Estimates, from a fitted model

# ML-estimated thermal conductivity κ [W/(m K)]; ML-estimated volume per atom [Å³]; ML-estimated nanoindentation hardness [GPa]; ML-estimated bulk modulus B [gigapascals]
Rh3Si2S2 10.3 15.0 8.4 150
AgNbP2O8 (C2/m) 2.12 13.9 5.9 51
TiC0.7735N0.1365 38.4 10.6 27.6 240
MnNa8Sb2Te8 0.62 31 0.99 21
AlSnTe3 (P-3) 0.67 32 1.43 28
ScTaB2O7 6.7 10.3 11.9 180
LiBi0.65Lu0.35F4 1.11 12.5 2.24 64
Rb2Al2Bi2O7 1.40 18.0 3.79 45
GaAgSnS4 0.90 23 2.93 36
CsPS2 1.08 31 0.76 13
Dy0.87Yb0.13BO3 4.51 11.2 10.3 160
HgSbSe3 (R-3) 0.57 27 0.82 29
FeSiTe3 (R-3) 1.85 27 2.00 34
InAg1.75Sb5.75Se9.9S1.1 0.52 26 1.03 33
As3O10RbZn2 2.02 14.1 4.39 59
Gd2MgS4 2.25 24 3.12 70